# Values estimated by a neural network for known or invented materials (not calculations)

At the ML-r2SCAN level, FeGaGe2 [Cmmm] shows an incompressibility of 87 GPa.
At the ML-HSE06 + SOC level, an Al0.6875Ga0.3125P0.625Sb0.375/In0.0625Ga0.9375As0.4375P0.5625 heterostructure on a (001) GaAs substrate (remark: this method failed a lab check) shows a conduction band discontinuity ΔE_c (positive if higher in In0.0625Ga0.9375As0.4375P0.5625) of 0.12 eV.
At the ML-r2SCAN level, Co4InSbZn2 [I4_1/amd] shows an incompressibility of 130 GPa.
According to ML-r2SCAN, the (11-26) facet of Ag3RbSe3 [R-3] has a work function φ of 4.70 eV.
According to ML-r2SCAN with HSE06 band edges, Al_Si in ordered MgSiAs0.5P1.5 [C2] (remark: further charges may be stable) has a (-/0) thermodynamic transition level above the valence band edge of 0.14 eV.
According to ML-r2SCAN, Ni3La on top of a-HfO2, with 7 interfacial O atoms per nm² (remark: a learned potential made the glass) has a work of separation W_sep without relaxation of 3.14 J m-2.
According to ML-r2SCAN+U, the (013) surface of TlMnCl3 [Pnma] (from the bulk band edges) has an ionization potential of 6.70 eV.
At the ML-r2SCAN+rVV10 with HSE06 band edges level, Li on Mg's site in AgMg2InSe4 [I-42m] (remark: further charges may be stable) shows a (-/0) thermodynamic transition level above the valence band edge of 0.46 eV.
At the ML-r2SCAN, quasi-harmonic to first order level, Ni3Bi2 [Ibam] shows a mean linear thermal expansion coefficient at 300 K from r2SCAN of 16.1 10⁻⁶/K.
At the ML-r2SCAN level, an amorphous SiO2–HfO2 dielectric stack incorporating a layer of Ba–In–O with cation fractions of 75% Ba and 25% In (remark: a learned potential made the glass; this method failed a lab check; the HfO2 is largely crystalline) shows a V_t shift of -1.149 V.
According to ML-r2SCAN+rVV10, AuBa6Pt2 [P-31m] has a shear modulus of 7.1 GPa.
At the ML-r2SCAN+rVV10 level, a dilute Cu solute in Pt [R-3m] shows a solution energy relative to the elemental solute of -0.34 eV.
At the ML-RPBE level, the (110) surface of V3Ag [Fm-3m] shows an E_ads(N) from RPBE of -2.23 eV.
At the ML-r2SCAN level, SiTiV [Pnma] shows a predicted band gap of 0.00 eV.
According to ML-RPBE, the (10-10) facet of CPbTi2 MAX phase has an E_ads(N) from RPBE of -0.54 eV.
At the ML-r2SCANh level, ordered Mg0.5Zn0.5Y2GeN4 [P1] shows a high-frequency dielectric constant of 5.79.